Learned estimates of DFT results for known or invented materials

Calculations on TiCo3Ge2Bi6O18 (P-1) with ML-r2SCAN+U and HSE06 yield a static dielectric constant of 37.0.

Calculations on a neutral Vac_{Ni} center in intermetallic Re₂NiPt₃ (Pma2) (Ni-rich chemical potentials) with ML-r²SCAN yield a formation energy of 1.52 eV.

Calculations on Sb(0001)/WO₃(010) with ML-r2SCAN+rVV10 with HSE06 band edges yield an electron barrier of 0.17 eV.

With ML-r²SCAN, we obtain for Ge and Sb on each other's sites in Lu5GeSb3 (P63/mcm) (charge: 0) an energy to exchange two nearby atoms of 0.58 eV.

With ML-HSE06, we obtain for KPb2Br5 (P21/c) an estimated band gap of 3.98 eV.

With ML-r²SCAN, we obtain for amorphous Sn65Si35 oxide (remark: a learned potential made the glass) a static dielectric constant of 10.1.

Calculations on an isolated Ga solute atom in Ir (P6₃/mmc) with ML-r²SCAN yield a heat of solution from its element of -0.45 eV.

Calculations on intermetallic Mn₄Ga₃Au (R-3m) with ML-r²SCAN yield an estimated band gap of 0.00 eV.

With ML-r2SCAN with HSE06 band edges, we obtain for the Zr₆FeAl₂–InGaAs₂(001) interface (remark: this method failed a lab check) an electron barrier of -0.18 eV.

With ML-r2SCAN with hybrid band edges, we obtain for the a-Sr₀.₈B₀.₂O₁.₁/GaAs heterojunction (remark: a learned potential made the glass; this method failed a lab check) an electron barrier of 1.51 eV.

With ML-r2SCAN+rVV10, we obtain for amorphous Se59Te25Nb16 oxide (remark: a learned potential made the glass) a Young's modulus of 47.9 GPa.

Calculations on P in an hcp Co matrix (T = 850 K) with ML-r²SCAN yield a free energy of segregation to grain boundaries of -0.76 eV.

Calculations on MgAs₂O₆ (P6₃) with ML-r2SCAN+U yield a mean electron effective mass of 0.40 m_e.

Calculations on Ga2BiP (P-4m2) with ML-r2SCAN+rVV10 yield a bulk modulus of 61 GPa.

Calculations on amorphous Hf20Te80 with ML-r2SCAN+rVV10 (remark: a learned potential made the glass) yield a Young's modulus of 24.6 GPa.

Calculations on the WN–Si(100) interface, with Y segregated at the interface with ML-r²SCAN yield an interface energy of -1.70 J/m².